Machine-learning estimates, not calculations

* TiRe(111) [Pm-3m] grown on Co(0001) [P63/mmc]: estimated r2SCAN+rVV10 work of separation 4.43 J m-2
* Ru(10-10) [P63/mmc] grown on HfSiO4(101) [I41/amd]: estimated r2SCAN+rVV10 (remark: this method failed a lab check: work of separation) work of separation 1.71 J m-2
* HfC(100) [Fm-3m] grown on Ga(111) [Cmce]: estimated r2SCAN+rVV10 work of separation 1.9 J m-2
* Pm-3m PrHg(100) on F-43m AlAs(110): estimated r2SCAN+rVV10 (remark: this method failed a lab check: work of separation) work of separation 1.88 J m-2
* V3B2(100) [P4/mbm] grown on Nb2C(100) [Pnma]: estimated r2SCAN+rVV10 work of separation 5.32 J m-2
* Ti6O(0001) [P-31c] grown on ZrO2(110) [Fm-3m]: estimated r2SCAN+rVV10 (remark: this method failed a lab check: work of separation) work of separation 3 J m-2
* Pm-3n V3Sb(110) on P3121 GeO2(10-11): estimated r2SCAN+rVV10 (remark: this method failed a lab check: work of separation) work of separation 3.63 J m-2
* P4/mbm Mo3B2(100) on I4/mmm HfH2(101): estimated r2SCAN+rVV10 work of separation 3.48 J m-2
* In(101) [I4/mmm] grown on RbDyO2(10-11) [R-3m]: estimated r2SCAN+rVV10 (remark: this method failed a lab check: work of separation) work of separation 0.46 J m-2
* Fm-3m Pt(100) on Fm-3m GeTe(110): estimated r2SCAN+rVV10 (remark: this method failed a lab check: work of separation) work of separation 2.71 J m-2
* Ti3AlN(110) [Pm-3m] grown on CsAu(100) [Pm-3m]: estimated r2SCAN+rVV10 (remark: this method failed a lab check: work of separation) work of separation 1.65 J m-2
* P6/mmm YB2(10-11) on P21/m ZrSe3(001): estimated r2SCAN+rVV10 (remark: this method failed a lab check: work of separation) work of separation 1.57 J m-2
* I4/mcm Cr5B3(101) on Fm-3m LaH2(110): estimated r2SCAN+rVV10 work of separation 2.57 J m-2
* Ni2B(101) [I4/mcm] grown on TiO2(110) [P42/mnm]: estimated r2SCAN+rVV10 (remark: this method failed a lab check: work of separation) work of separation 1.4 J m-2
* BaZnF4(110) [Cmc21] grown on ScAlN2(100) [Pmc21] [wurtzite (11-20)]: estimated r2SCAN+rVV10 work of separation 1.87 J m-2
* Ca2Sn(100) [Pnma] grown on MgSiN2(100) [Pna21]: estimated r2SCAN+rVV10 work of separation 1.46 J m-2